Surrogate-model predictions

- Be (10-11)/La2O2Te (102): estimated r²SCAN+rVV10 (remark: this method failed a lab check: work of separation) work of separation 0.65 J/m²
- In (001)/ScRh3 (110): estimated r²SCAN+rVV10 work of separation 3.37 J/m²
- Cmcm MgTi2O5(001) on Pnma Ca2Sn(100): estimated r²SCAN+rVV10 work of separation 1.3 J/m²
- Sc3InN (110)/Tb (10-11): estimated r²SCAN+rVV10 work of separation 2.19 J/m²